Machine-learning estimates, not calculations

At the ML-predicted r2SCAN+rVV10 level, cubic ScPt<sub>3</sub>(111) on top of tetragonal CrO<sub>2</sub>(110) shows a work of separation of 2.12 J/m².
According to ML-predicted r2SCAN+rVV10, monoclinic ZrTe<sub>3</sub>(001) on top of cubic ScPt(110) has a work of separation of 1.25 J/m².
At the ML-predicted r2SCAN+rVV10 level, cubic GeTe(111) on top of tetragonal OsAl<sub>2</sub>(101) shows a work of separation of 2.03 J/m².
According to ML-predicted r2SCAN+rVV10, hexagonal Lu(10-10) on top of tetragonal MoSi<sub>2</sub>(101) has a work of separation of 3.53 J/m².